Machine-learning estimates, not calculations

SnO, +1 state of Co in interstitial configuration, tetragonal by ML-estimated HSE06 => kinetic barrier to long-range diffusion 0.68 eV
Ga2O3, -4 state of Cu_Ga–V_Ga pair, β-phase by surrogate r2SCAN => migration barrier 1.83 eV
TaN, Zn on the N site paired with a N vacancy, WC-type by ML-r2SCAN => migration barrier 4.85 eV
Si2N2O (Cmc21), Mo_int, q = 0, orthorhombic by surrogate r2SCAN => diffusion barrier 0.82 eV
Si (Fd-3m), mobile interstitial Sr carrying total charge +2, diamond-cubic by ML-predicted r2SCAN => migration energy 1.66 eV
polar orthorhombic HfO2, C in interstitial configuration in charge state +2 by surrogate HSE06 => activation energy for migration 1.19 eV
Y3Al5O12, Ba in interstitial configuration carrying total charge +2, garnet by surrogate r2SCAN => rate-limiting migration barrier 1.17 eV
WSe2, B on interstitial sites carrying total charge +1, bulk 2H by ML-r2SCAN => rate-limiting migration barrier 1.04 eV
ZnO (P63mc), migration of interstitial aluminum, wurtzite, charge +1 by estimated r2SCAN => migration barrier 1.09 eV
wurtzite AlN, C interstitial [0] by estimated r2SCAN => migration barrier 1.64 eV
TiC (Fm-3m), Mg(Ti) diffusing via V(Ti), rock-salt by ML-estimated r2SCAN => hopping barrier for long-range diffusion 4.89 eV
Y2O3 (Ia-3), migration of interstitial Hf, bixbyite, charge +4 by estimated r2SCAN => energy barrier for diffusion (excluding formation) 2.07 eV
La2O3 (P-3m1), Nb hopping via vacancies, hexagonal, on La's site, paired with a vacancy of La, charge -1 by ML-r2SCAN => hopping barrier for long-range diffusion 2.07 eV
Si3N4 (P63/m), C_i in the +2 charge state, β-phase by surrogate HSE06 => migration barrier 1.03 eV
ZrSiO4 (I41/amd), tellurium migration by the interstitial mechanism, zircon-type, charge +2 by ML-estimated r2SCAN => migration enthalpy 1.02 eV
4H-SiC, S_C–V_C complex, q = -2 by ML-predicted r2SCAN => migration barrier 4.04 eV
zinc-blende GaSb, -1 state of the B interstitial by estimated r2SCAN => energy barrier for diffusion (excluding formation) 0.71 eV
ZnS (F-43m), Sb migration by the vacancy mechanism, zinc-blende, on Zn's site, paired with a vacancy of Zn, charge +1 by estimated r2SCAN => migration barrier 1.9 eV
LiTaO3 (R3c), vacancy-mediated Te_O (V_O partner), q = 0, rhombohedral by surrogate r2SCAN => migration energy 3.66 eV
Hf0.5Zr0.5O2 in hafnia's polar orthorhombic form, with Hf and Zr in alternate (001) planes, interstitial Se atom, q = 0 by estimated HSE06 => long-range migration barrier 1 eV
BN, interstitially diffusing Pt, q = +2, zinc-blende by ML-estimated r2SCAN => hopping barrier for long-range diffusion 2.39 eV
zinc-blende BAs, Be(i)^+2 by ML-r2SCAN => migration enthalpy 1.07 eV
zinc-blende CdTe, Cr_i with charge 0 by ML-predicted r2SCAN => diffusion barrier 0.53 eV
rhombohedral LaAlO3, Ni_int, q = 0 by ML-predicted r2SCAN => hopping barrier for long-range diffusion 1.23 eV